* glassy Al-Si-O-N (cation ratio Al:Si = 71:29, N/(N+O) = 0.36): an ML model of a learned potential mass density 2.91 g/cm³
* Br₂₀Cl₄Pa₃Rb₃U₂ (Amm2): ML-r²SCAN+rVV10 hole effective mass 39 m_0
* C₇H₉N₃O₄ (P1̄), neutral carbon vacancy, in the carbon-rich limit: ML-r2SCAN formation energy E_f 0.48 eV
* quadruple perovskite Cu₃O₁₂SrTi₄: ML-r²SCAN and HSE06 electronic dielectric constant 5.88
* La5Si3 on GaN(0001): ML-r²SCAN with HSE06 band edges (remark: this method failed a lab check) Φ_Bn 0.42 eV
* amorphous Mg51Si33Ti16 oxide: ML-HSE06 (remark: a learned potential made the glass) predicted E_g (with band tails) 4.61 eV
* C15H10MnO7 (C2/c): ML-r²SCAN+rVV10 hole effective mass 22.7 m_0
* BiMgS2 (Pnma), S vacancy, in the growth that favours it most: ML-r²SCAN+rVV10 with HSE06 band edges (remark: further charges may be stable) formation energy for E_F in the middle of the band gap 1.42 eV
* InGaAs₂/amorphous BO₀.₉₁N₀.₃₉ interface: ML-r²SCAN with hybrid band edges (remark: a learned potential made the glass; this method failed a lab check) conduction band discontinuity (B₁O₀.₉₁N₀.₃₉ relative to InGaAs₂) 4.71 eV
* PrRuSi (P4/nmm): ML-r2SCAN G 47.0 GPa
* Fm-3m BaTe(100) on I-42d CuAlS2(110): ML-r²SCAN+rVV10 with HSE06 band edges valence band offset ΔE_v (positive if lower in CuAlS₂) 0.42 eV
* DyGaFeCo6Ni6Pd18 (P2/m): ML-r2SCAN plasma frequency ω_p 4.11 eV
* SrMg3HfN4 (I41/a), Nb on Hf's site: ML-r²SCAN with HSE06 band edges (remark: further charges may be stable) ε(0/-1) − E_v 3.36 eV
* Os (P63/mmc), dilute In solute: ML-r2SCAN solution enthalpy referenced to the pure solute element 2.38 eV
* Cs₂Sn₂Te₃ (I2₁3), absolute temperature 300 K: ML-r²SCAN+rVV10 κ_lat without phonon-isotope scattering 0.246 W m-1 K-1
* Hf₄O₂Ti₃Zn₅ (P1̄), neutral oxygen vacancy, in the oxygen-rich limit: ML-r2SCAN formation energy E_f 6.20 eV